V4ZnGa3 (space group I4/mmm) was studied in ML-r²SCAN, where its E_f equals -0.2 eV/atom.
Within ML-r²SCAN, the (0001) facet of RbTl₂AlF₆ (space group R3̄m, rhombohedral) (from the bulk band edges) is found to have an E_vac − E_VBM of 5.8 eV.
Within ML-r²SCAN, double perovskite Sr₂LuIrO₆ is found to have a predicted band-gap energy of 0.0 eV.
Na₂Li₄Mg₃Si₃Se₄S₈ (space group Pc, monoclinic) was studied in ML-r2SCAN+rVV10, where its predicted band-gap energy equals 3.6 eV.